Task: estimate the ML-r2SCAN result for Y₃Sb on a-HfO₂, interfacial oxygen 2 nm⁻² (remark: a learned potential made the glass; this method failed a lab check).
Answer: effective work function 3.30 eV

Task: estimate the ML-r2SCAN result for crystalline Ta3HfC4 on amorphous HfO2 with 4.5 O/nm² between them (remark: a learned potential made the glass; this method failed a lab check).
Answer: effective work function 3.83 eV

Task: estimate the ML-r2SCAN result for GaTi on a-HfO₂ (remark: a learned potential made the glass; this method failed a lab check).
Answer: effective work function 3.78 eV

Task: estimate the ML-r2SCAN result for IrTl on a-HfSiO₄ (remark: a learned potential made the glass; this method failed a lab check).
Answer: effective work function 4.16 eV

Task: estimate the ML-r2SCAN result for crystalline Mo₃ZrC₄ on a-ZrO₂ (remark: a learned potential made the glass; this method failed a lab check).
Answer: effective work function 4.05 eV

Q: What does ML-r2SCAN give for Au3Ta on amorphous HfO2 (remark: a learned potential made the glass; this method failed a lab check)?
A: The effective work function is 4.39 eV.

Task: estimate the ML-r2SCAN result for Tc on a-ZrO₂ (remark: a learned potential made the glass; this method failed a lab check).
Answer: effective work function 4.23 eV

Task: estimate the ML-r2SCAN result for Ir3Co on amorphous HfSiO4 (remark: a learned potential made the glass; this method failed a lab check).
Answer: effective work function 5.05 eV